These calculated values have been blurred a little, so none is exact

Formula & Symmetry & Case & Theory & Result \\
\hline
polar orthorhombic HfO2 & Pca21 & Si_Hf substitution next to Ti at a Hf site & approximate HSE06 & transition level above valence band (-2/-3) 5.12 eV \\
zinc-blende GaP & - & Cd on Ga's site next to Cd on Ga's site & approximate HSE06 & complex binding energy, Cd_Ga(-1) + Cd_Ga(-1) + h⁺ → Cd_Ga–Cd_Ga(-1) 0.71 eV \\
rock-salt MgO & - & -1 state of interstitial Cl & approximate r2SCAN & migration barrier (in all three dimensions) 1.41 eV \\
diamond cubic Si & Fd-3m & In_Si-Li_i complex & approximate HSE06 & binding energy (positive if they attract) (Fermi level at mid-gap) 0.51 eV \\